Estimates for ideal, clean interfaces

ML-estimated r2SCAN+rVV10 gives a film of Ta₅Si₃(101) on YH₂(110) a work of separation of 2.65 J/m².
ML-estimated r2SCAN+rVV10 predicts that a film of Ti₃InN(111) on Be(101̄0) has a work of separation of 3.63 J/m².
ML-estimated r2SCAN+rVV10 gives a film of hexagonal NbN(101̄0) on YbSi₂(112̄1) a work of separation of 1.65 J/m².
ML-estimated r2SCAN+rVV10 predicts that a film of NbRu(101) on KLaTe₂(0001) (remark: this method failed a lab check: work of separation) has a work of separation of 0.35 J/m².
ML-estimated r2SCAN+rVV10 predicts that a film of Rh(110) on Te₃SeO₈(001) (remark: this method failed a lab check: work of separation) has a work of separation of 1.03 J/m².
ML-estimated r2SCAN+rVV10 predicts that a film of CoSi(111) on TiS₂(0001) (remark: this method failed a lab check: work of separation) has a work of separation of 2.22 J/m².
ML-estimated r2SCAN+rVV10 gives a film of ZnGeN₂(010) on CaMnO₃(010) a work of separation of 2.92 J/m².
ML-estimated r2SCAN+rVV10 predicts that a film of NiSi₂(111) on Sb(0001) has a work of separation of 0.64 J/m².